# Machine-learning estimates for possibly hypothetical materials (not first-principles results)

Ga₂SiTe (I4̄2d) by ML-r2SCAN meta-GGA → electronic permittivity 12.2
NdInS₃ (Pnma) by ML-r2SCAN meta-GGA → electronic permittivity by r2SCAN 8.01
K₆SrCaFe₄(PO₄)₆ (R3̄) by ML-HSE06, on the structure from r2SCAN+U → electronic permittivity 2.75
BeGeAs2 (I-42d) by ML-r2SCAN meta-GGA → electronic permittivity by r2SCAN 11.2
Y₂CrO₆ (C2/c) by ML-HSE06 hybrid DFT → electronic permittivity 4.20
Ca₃Si₂P₄ (P2₁/c) by ML-HSE06 hybrid DFT → electronic permittivity 8.1
LiYTa₁₆O₄₂ (Aea2) by ML-r2SCAN meta-GGA → electronic permittivity by r2SCAN 4.86
aluminate sodalite Ca₄Al₆O₁₂S by ML-r2SCAN meta-GGA → electronic permittivity 2.63
Ba₃PdNb₂O₉ (P3̄m1) by ML-r2SCAN and HSE06 → electronic permittivity 5.09
K₂NaLaF₆ (Cmm2) by ML-HSE06 hybrid DFT → electronic permittivity 1.97
Sc3Ga8FeO18 (Cm) by ML-HSE06, on the structure from r2SCANh → electronic permittivity in HSE06 3.73
KP₅ (Pnma) by ML-HSE06 hybrid DFT → electronic permittivity 6.38